Subject: Al6P ML-estimated modulus of elasticity
Hi, the value is 115 GPa.

Using P<sub>3</sub>Ru? Its ML-estimated elastic modulus is 302 GPa.

The ML-estimated elastic modulus shown by BaTi<sub>6</sub>SiC<sub>4</sub> is 200 gigapascals.

TiV<sub>2</sub>C has a room-temperature ML-estimated Young modulus of 301 GPa.

The ML-estimated Young modulus of Sc0.16Ga0.84N at room temperature is 268 gigapascals.

Summary
Mn<sub>6</sub>V<sub>16</sub>Si<sub>7</sub>
ML-estimated Young modulus: 284 gigapascals